Output of a DFT surrogate for materials that may not exist:

Ba2SrRhN4 (Immm)
functional: ML-r2SCAN
plasma frequency ω_p: 1.81 eV

Ni2Rh4I3 (C2/m)
functional: ML-r2SCAN
plasma frequency ω_p: 2.22 eV

CaSiIn (P-62m)
functional: ML-r2SCAN
plasma frequency ω_p: 3.32 eV

Zr2Rh3Ga4 (Fmmm)
functional: ML-r2SCAN
plasma frequency ω_p: 3.33 eV

La4Rh2As5 (P-3m1)
functional: ML-r2SCAN+rVV10
plasma frequency ω_p: 2.84 eV

TiFe5 (F-43m)
functional: ML-r2SCAN
plasma frequency ω_p: 3.68 eV

Zr7Ni3 (P63mc)
functional: ML-r2SCAN
plasma frequency ω_p: 1.74 eV

Ba2CaZr2 (P4/mbm)
functional: ML-r2SCAN+rVV10
plasma frequency ω_p: 1.85 eV

Mg2PtZn (Pmmn)
functional: ML-r2SCAN
plasma frequency ω_p: 6.52 eV

Y6Ni2Pd (Immm)
functional: ML-r2SCAN
plasma frequency ω_p: 1.65 eV

Lu6C3SeS2 (P63/mmc)
functional: ML-r2SCAN, from the Fermi surface
mean free-carrier plasma frequency ω_pl: 1.31 eV

PmAl2Ge2 (P-3m1)
functional: ML-r2SCAN
plasma frequency ω_p: 4.73 eV

Hf2GeSb3 (P-4m2)
functional: ML-r2SCAN
plasma frequency ω_p: 3.77 eV

Ba8RuAg2Au (P2/m)
functional: ML-r2SCAN
plasma frequency ω_p: 1.73 eV

SrAu2Ge2 (I4/mmm)
functional: ML-r2SCAN
plasma frequency ω_p: 5.79 eV

Nb15Zn8Co2Pt15 (P63/mmc)
functional: ML-r2SCAN
plasma frequency ω_p: 2.18 eV

SrAlIr2 (P4/mmm)
functional: ML-r2SCAN
plasma frequency ω_p: 5.61 eV

HfMgSc9TiRh8 (R-3m)
functional: ML-r2SCAN
plasma frequency ω_p: 2.87 eV

CrPd12Pt3 (P4/mmm)
functional: ML-r2SCAN
plasma frequency ω_p: 4.83 eV

Mg5In5Nb2 (Pmna)
functional: ML-r2SCAN
plasma frequency ω_p: 3.34 eV

Ti5Rh6Cu (Immm)
functional: ML-r2SCAN
plasma frequency ω_p: 3.00 eV

ScInCuZn (I-4m2)
functional: ML-r2SCAN
plasma frequency ω_p: 4.94 eV

Zr29Sc14NbCoN7 (Cmmm)
functional: ML-r2SCAN
plasma frequency ω_p: 1.83 eV

La2Pd4GaSi3 (P-4m2)
functional: ML-r2SCAN
plasma frequency ω_p: 4.39 eV